Approximate values from a learned model for possibly hypothetical materials:

ML-r2SCAN+rVV10 predicts that non-crystalline Al0.68Sn0.2Zr0.12O1.66 (remark: a learned potential made the glass) has an elastic modulus (E) of 154 GPa.
ML-HSE06 hybrid DFT predicts that a La_{Sr} center in Sr6Y2Ga4O15 in No. 5 (remark: further charges may be stable) has an E(+/0) - E_VBM of 5.05 eV.
ML-r2SCAN+rVV10 gives the K-ended KMgF3(001)–CoAl(110) interface (remark: this method failed a lab check) a work of separation of 0.27 J m-2.
ML-r2SCAN+rVV10 with HSE06 band edges predicts that a Va_{As} center in GeAsTe3 in No. 162 (growth conditions most conducive to defect formation) (remark: further charges may be stable) has a formation energy for EF in the middle of the band gap of 0.21 eV.